Surrogate-model predictions

When PbF2(110) (Fm-3m) covered by ZnSnP2(110) (I-42d) is calculated with ML-estimated r2SCAN+rVV10, the work of separation is 0.9 J/m².
When Pb3O4(110) (Pbam) covered by BaH2(001) (Pnma) is calculated with ML-estimated r2SCAN+rVV10, the work of separation is 0.7 J/m².
When LiI(100) (Fm-3m) covered by PtSn(10-10) (P6_3/mmc) is calculated with ML-estimated r2SCAN+rVV10 (remark: this method failed a lab check: work of separation), the work of separation is 0.3 J/m².
When Y3Ge5(010) (Fdd2) covered by ZrSi2(001) (Cmcm) is calculated with ML-estimated r2SCAN+rVV10, the work of separation is 1.8 J/m².
We ran ML-estimated r2SCAN+rVV10 on W(110) (Im-3m) covered by TaN(10-10) (P-62m) and found that its work of separation is 4.8 J/m².
When P4/mmm MnIr(101) on Pm-3m PbTiO3(100) is calculated with ML-estimated r2SCAN+rVV10 (remark: this method failed a lab check: work of separation), the work of separation is 1.9 J/m².
We ran ML-estimated r2SCAN+rVV10 on Fm-3m Ca(100) on Pm-3m Pd3Sn(100) and found that its work of separation is 3 J/m².
We ran ML-estimated r2SCAN+rVV10 on AgCoO2(0001) (P6_3/mmc) covered by Mo5Ge3(110) (I4/mcm) (remark: this method failed a lab check: work of separation) and found that its work of separation is 2.5 J/m².
We ran ML-estimated r2SCAN+rVV10 on Ta3AlC2(0001) (P6_3/mmc) covered by LaPt2(100) (Fd-3m) and found that its work of separation is 3.6 J/m².
When Sr(111) bonded to B-terminated aluminium diboride-structured MgB2(0001) is calculated with ML-estimated r2SCAN+rVV10 (remark: this method has passed no lab check, and failed one on pairs that react), the work of separation is 3.1 J/m².
When R-3m B(11-20) on P-3m1 MgI2(0001) is calculated with ML-estimated r2SCAN+rVV10, the work of separation is 0.2 J/m².
We ran ML-estimated r2SCAN+rVV10 on BaCu2Se2(101) (Pnma) covered by LiI(111) (Fm-3m) and found that its work of separation is 0.8 J/m².
We ran ML-estimated r2SCAN+rVV10 on Ni(001) on YAlO3(001) (orthorhombic perovskite structure) (remark: this method failed a lab check: a work of adhesion's change between two substrates) and found that its work of separation is 1.8 J/m².
We ran ML-estimated r2SCAN+rVV10 on Yb(110) (Fm-3m) covered by Nb2Se(100) (C2/m) and found that its work of separation is 1.5 J/m².
When Hf2N2S(0001) (P-3m1) covered by NiSi(011) (Pnma) is calculated with ML-estimated r2SCAN+rVV10 (remark: this method failed a lab check: work of separation), the work of separation is 1.9 J/m².
We ran ML-estimated r2SCAN+rVV10 on Si(111) (Fd-3m) covered by FeSn(0001) (P6/mmm) (remark: this method failed a lab check: work of separation) and found that its work of separation is 2.4 J/m².
We ran ML-estimated r2SCAN+rVV10 on Al3Sc(111) bonded to SiO2(100) (rutile type) (remark: this method failed a lab check: a work of adhesion's change between two substrates) and found that its work of separation is 0.4 J/m².
When BaGeF6(10-10) (R-3m) covered by Nb2Se3(10-1) (P2_1/m) is calculated with ML-estimated r2SCAN+rVV10 (remark: this method failed a lab check: work of separation), the work of separation is 0.3 J/m².
We ran ML-estimated r2SCAN+rVV10 on CaCN2(01-12) (R-3m) covered by RuO2(110) (P4_2/mnm) (remark: this method failed a lab check: work of separation) and found that its work of separation is 1 J/m².
We ran ML-estimated r2SCAN+rVV10 on Mo5Ge3(100) (I4/mcm) covered by Ta3Al2C(100) (P4_132) and found that its work of separation is 3.4 J/m².
We ran ML-estimated r2SCAN+rVV10 on Cu3NbS4(110) (P-43m) covered by Hf5Si3(10-10) (P6_3/mcm) (remark: this method failed a lab check: work of separation) and found that its work of separation is 2.6 J/m².
We ran ML-estimated r2SCAN+rVV10 on P63/mmc Dy(10-11) on R-3m KPrO2(0001) (remark: this method failed a lab check: work of separation) and found that its work of separation is 0.5 J/m².
We ran ML-estimated r2SCAN+rVV10 on Ca3WO6(001) (P2_1/c) covered by NbRu(101) (P4/mmm) (remark: this method failed a lab check: work of separation) and found that its work of separation is 2.1 J/m².
When Pbcn CaNb2O6(100) on Pca21 HfO2(210) is calculated with ML-estimated r2SCAN+rVV10, the work of separation is 1.8 J/m².
We ran ML-estimated r2SCAN+rVV10 on I-4 Cu2ZnSnS4(001) on Pa-3 SrN2O6(100) and found that its work of separation is 0.4 J/m².
We ran ML-estimated r2SCAN+rVV10 on Pm-3m TiRu(100) on P4/nmm SnO(001) (remark: this method failed a lab check: work of separation) and found that its work of separation is 1.9 J/m².
When P6/mmm ThNi2(10-11) on Im-3m Na(100) is calculated with ML-estimated r2SCAN+rVV10, the work of separation is 0.9 J/m².
We ran ML-estimated r2SCAN+rVV10 on Pb2ZrTiO6(110) (I4mm) [perovskite (100)] covered by Ag(110) (Fm-3m) (remark: this method failed a lab check: work of separation) and found that its work of separation is 1 J/m².
We ran ML-estimated r2SCAN+rVV10 on Pb(111) bonded to scheelite-structured CaMoO4(001) (remark: this method failed a lab check: a work of adhesion's change between two substrates) and found that its work of separation is 0.3 J/m².
When ZrO2(100) (Pca2_1) covered by TiGa3(001) (I4/mmm) is calculated with ML-estimated r2SCAN+rVV10 (remark: this method failed a lab check: work of separation), the work of separation is 2.2 J/m².
We ran ML-estimated r2SCAN+rVV10 on NaH(100) (Fm-3m) covered by ZrW2(100) (Fd-3m) (remark: this method failed a lab check: work of separation) and found that its work of separation is 1.4 J/m².
When Pm-3m NiAl(111) on P-3m1 Ac2O3(0001) is calculated with ML-estimated r2SCAN+rVV10 (remark: this method failed a lab check: work of separation), the work of separation is 2.1 J/m².